| Formula | Space group | Theory | Lattice contribution to the permittivity ε_latt |
|---|---|---|---|
| triclinic Pb2GeF6 | P-1, triclinic | ML-r2SCAN | 24.9 |
| monoclinic beryllium diphosphide | P21/c, monoclinic | ML-r2SCAN | 0.341 |
| monoclinic TaRb5O5 | C2/c, monoclinic | ML-r2SCAN | 5.2 |
| tetragonal SnZn2SiSb4 | I-4, tetragonal | ML-r2SCAN and r2SCAN+rVV10 | 1.15 |
| orthorhombic Al4CoO7 | Cmcm, orthorhombic | ML-r2SCAN+U and HSE06 | 3.84 |
| Cs3SiF7 | P4/mbm | ML-r2SCAN and HSE06 | 5.3 |
| trigonal Ni2HgK3F9 | P-3m1, trigonal | ML-r2SCAN+U and HSE06 | 6.4 |
| spinel Sc2MnSe4 | - | ML-r2SCAN and PBEsol+U | 7.7 |
| monoclinic CaNi2O3 | P21/m, monoclinic | ML-r2SCAN | 9.0 |
| triclinic Ag2BaGeSeS3 | P1, triclinic | ML-r2SCAN and r2SCAN+rVV10 | 5.6 |
| monoclinic Ag3GaSeS2 | C2/m, monoclinic | ML-r2SCAN | 5.5 |
| CaLu2O4 | Pnma | ML-r2SCAN | 20.0 |